ML-r2SCAN with hybrid band edges predicts that gallium nitride covered by a-Y$_{0.9}$Be$_{0.1}$O$_{1.45}$ (remark: a learned potential made the glass; this method failed a lab check) has a band offset CBM(Y$_{0.9}$Be$_{0.1}$O$_{1.45}$) − CBM(GaN) of 1.5 eV. ML-r2SCAN with hybrid band edges gives amorphous Sn0.9Si0.1O2 on Si (remark: a learned potential made the glass; this method failed a lab check) a band offset CBM(Sn$_{0.9}$Si$_{0.1}$O$_2$) − CBM(Si) of -1.2 eV. ML-r2SCAN with hybrid band edges predicts that InGaAs$_2$ covered by a-La$_{0.7}$Be$_{0.3}$O$_{1.35}$ (remark: a learned potential made the glass; this method failed a lab check) has a band offset CBM(La$_{0.7}$Be$_{0.3}$O$_{1.35}$) − CBM(InGaAs$_2$) of 2.9 eV. ML-r2SCAN with hybrid band edges gives germanium covered by a-Dy$_2$O$_3$ (remark: a learned potential made the glass; this method failed a lab check; 4f levels left out) a band offset CBM(Dy$_2$O$_3$) − CBM(Ge) of 2.4 eV. ML-r2SCAN with hybrid band edges gives amorphous Ti0.9Ta0.1O2.05 on 4H-SiC (remark: a learned potential made the glass; this method failed a lab check) a band offset CBM(Ti$_{0.9}$Ta$_{0.1}$O$_{2.05}$) − CBM(4H-SiC) of -0.3 eV. ML-r2SCAN with hybrid band edges predicts that 1L molybdenum disulfide covered by a-GaYO$_3$ (remark: a learned potential made the glass; this method failed a lab check) has a band offset CBM(GaYO$_3$) − CBM(MoS$_2$) of 2.1 eV. ML-r2SCAN with hybrid band edges gives gallium nitride covered by a-Ba$_{0.9}$Sc$_{0.1}$O$_{1.05}$ (remark: a learned potential made the glass; this method failed a lab check) a band offset CBM(Ba$_{0.9}$Sc$_{0.1}$O$_{1.05}$) − CBM(GaN) of 0.9 eV. ML-r2SCAN with hybrid band edges gives silicon covered by a-Ta$_{0.6}$Sc$_{0.4}$O$_{2.1}$ (remark: a learned potential made the glass; this method failed a lab check) a band offset CBM(Ta$_{0.6}$Sc$_{0.4}$O$_{2.1}$) − CBM(Si) of 0.9 eV. ML-r2SCAN with hybrid band edges predicts that amorphous La0.8Er0.2O1.5 on SiGe (remark: a learned potential made the glass; this method failed a lab check; 4f levels left out) has a band offset CBM(La$_{0.8}$Er$_{0.2}$O$_{1.5}$) − CBM(SiGe) of 2.2 eV. ML-r2SCAN with hybrid band edges predicts that amorphous B0.7Ca0.3O1.35 on Si (remark: a learned potential made the glass; this method failed a lab check) has a band offset CBM(B$_{0.7}$Ca$_{0.3}$O$_{1.35}$) − CBM(Si) of 2.6 eV. ML-r2SCAN with hybrid band edges gives indium arsenide covered by a-GaO$_{0.6}$N$_{0.6}$ (remark: a learned potential made the glass; this method failed a lab check) a band offset CBM(Ga$_1$O$_{0.6}$N$_{0.6}$) − CBM(InAs) of 1.2 eV. ML-r2SCAN with hybrid band edges gives gallium arsenide covered by a-Ti$_{0.7}$Hf$_{0.3}$O$_2$ (remark: a learned potential made the glass; this method failed a lab check) a band offset CBM(Ti$_{0.7}$Hf$_{0.3}$O$_2$) − CBM(GaAs) of 0.8 eV. ML-r2SCAN with hybrid band edges predicts that gallium nitride covered by a-Dy$_{0.9}$Si$_{0.1}$O$_{1.55}$ (remark: a learned potential made the glass; this method failed a lab check; 4f levels left out) has a band offset CBM(Dy$_{0.9}$Si$_{0.1}$O$_{1.55}$) − CBM(GaN) of 1.6 eV. ML-r2SCAN with hybrid band edges gives gallium nitride covered by a-Si$_2$Dy$_2$O$_7$ (remark: a learned potential made the glass; this method failed a lab check; 4f levels left out) a band offset CBM(Si$_2$Dy$_2$O$_7$) − CBM(GaN) of 2.8 eV. ML-r2SCAN with hybrid band edges gives gallium antimonide covered by a-B$_{0.8}$Hf$_{0.2}$O$_{1.37}$N$_{0.15}$ (remark: a learned potential made the glass; this method failed a lab check) a band offset CBM(B$_{0.8}$Hf$_{0.2}$O$_{1.37}$N$_{0.15}$) − CBM(GaSb) of 3.4 eV. ML-r2SCAN with hybrid band edges predicts that 1L molybdenum disulfide covered by a-Ti$_{0.9}$Ac$_{0.1}$O$_{1.19}$N$_{0.51}$ (remark: a learned potential made the glass; this method failed a lab check) has a band offset CBM(Ti$_{0.9}$Ac$_{0.1}$O$_{1.19}$N$_{0.51}$) − CBM(MoS$_2$) of 0.6 eV. ML-r2SCAN with hybrid band edges gives Si$_3$Ge covered by a-Sc$_{0.8}$Al$_{0.2}$O$_{1.29}$N$_{0.14}$ (remark: a learned potential made the glass; this method failed a lab check) a band offset CBM(Sc$_{0.8}$Al$_{0.2}$O$_{1.29}$N$_{0.14}$) − CBM(Si$_3$Ge) of 1.8 eV. ML-r2SCAN with hybrid band edges gives 3C-SiC covered by a-Hf$_{0.8}$Si$_{0.2}$O$_{1.45}$N$_{0.36}$ (remark: a learned potential made the glass; this method failed a lab check) a band offset CBM(Hf$_{0.8}$Si$_{0.2}$O$_{1.45}$N$_{0.36}$) − CBM(3C-SiC) of 2.2 eV. ML-r2SCAN with hybrid band edges gives amorphous Be0.9In0.1O1.05 on Si3Ge (remark: a learned potential made the glass; this method failed a lab check) a band offset CBM(Be$_{0.9}$In$_{0.1}$O$_{1.05}$) − CBM(Si$_3$Ge) of 1.8 eV. ML-r2SCAN with hybrid band edges gives gallium nitride covered by a-Sc$_{0.6}$Mg$_{0.4}$O$_{1.3}$ (remark: a learned potential made the glass; this method failed a lab check) a band offset CBM(Sc$_{0.6}$Mg$_{0.4}$O$_{1.3}$) − CBM(GaN) of 1.6 eV. ML-r2SCAN with hybrid band edges gives InGaP$_2$ covered by a-ZrO$_2$ (remark: a learned potential made the glass; this method failed a lab check) a band offset CBM(ZrO$_2$) − CBM(InGaP$_2$) of 1.4 eV. ML-r2SCAN with hybrid band edges gives gallium nitride covered by a-Tm$_{0.9}$Mg$_{0.1}$O$_{1.45}$ (remark: a learned potential made the glass; this method failed a lab check; 4f levels left out) a band offset CBM(Tm$_{0.9}$Mg$_{0.1}$O$_{1.45}$) − CBM(GaN) of 1.4 eV. ML-r2SCAN with hybrid band edges predicts that silicon covered by a-Hf$_2$Y$_2$O$_7$ (remark: a learned potential made the glass; this method failed a lab check) has a band offset CBM(Hf$_2$Y$_2$O$_7$) − CBM(Si) of 1.6 eV. ML-r2SCAN with hybrid band edges, after melting in r2SCAN gives amorphous Ti2Y2O7 on InP (remark: this method failed a lab check) a band offset CBM(Ti$_2$Y$_2$O$_7$) − CBM(InP) of 1.9 eV. ML-r2SCAN with hybrid band edges predicts that amorphous Hf0.9Ba0.1O1.16N0.5 on 4H-SiC (remark: a learned potential made the glass; this method failed a lab check) has a band offset CBM(Hf$_{0.9}$Ba$_{0.1}$O$_{1.16}$N$_{0.5}$) − CBM(4H-SiC) of 0.2 eV. ML-r2SCAN with hybrid band edges gives gallium nitride covered by a-Si$_{0.7}$Al$_{0.3}$O$_{1.59}$N$_{0.18}$ (remark: a learned potential made the glass; this method failed a lab check) a band offset CBM(Si$_{0.7}$Al$_{0.3}$O$_{1.59}$N$_{0.18}$) − CBM(GaN) of 3.7 eV. ML-r2SCAN with hybrid band edges predicts that 4H-SiC covered by a-Ti$_{0.6}$Sr$_{0.4}$O$_{1.6}$ (remark: a learned potential made the glass; this method failed a lab check) has a band offset CBM(Ti$_{0.6}$Sr$_{0.4}$O$_{1.6}$) − CBM(4H-SiC) of -0.1 eV. ML-r2SCAN with hybrid band edges gives amorphous Sr0.8Al0.2O1.1 on monolayer MoSe2 (remark: a learned potential made the glass; this method failed a lab check) a band offset CBM(Sr$_{0.8}$Al$_{0.2}$O$_{1.1}$) − CBM(MoSe$_2$) of 3.0 eV. ML-r2SCAN with hybrid band edges gives 4H-SiC covered by a-La$_{0.6}$Mg$_{0.4}$O$_{0.79}$N$_{0.34}$ (remark: a learned potential made the glass; this method failed a lab check) a band offset CBM(La$_{0.6}$Mg$_{0.4}$O$_{0.79}$N$_{0.34}$) − CBM(4H-SiC) of -0.4 eV. ML-r2SCAN with hybrid band edges gives 4H-SiC covered by a-Si$_{0.8}$Hf$_{0.2}$O$_{1.71}$N$_{0.19}$ (remark: a learned potential made the glass; this method failed a lab check) a band offset CBM(Si$_{0.8}$Hf$_{0.2}$O$_{1.71}$N$_{0.19}$) − CBM(4H-SiC) of 2.4 eV. ML-r2SCAN with hybrid band edges gives 1L molybdenum ditelluride covered by a-Zr$_{0.6}$La$_{0.4}$O$_{1.8}$ (remark: a learned potential made the glass; this method failed a lab check) a band offset CBM(Zr$_{0.6}$La$_{0.4}$O$_{1.8}$) − CBM(MoTe$_2$) of 2.4 eV. ML-r2SCAN with hybrid band edges predicts that amorphous Ga0.7Sc0.3O1.5 on InGaAs2 (remark: a learned potential made the glass; this method failed a lab check) has a band offset CBM(Ga$_{0.7}$Sc$_{0.3}$O$_{1.5}$) − CBM(InGaAs$_2$) of 1.4 eV.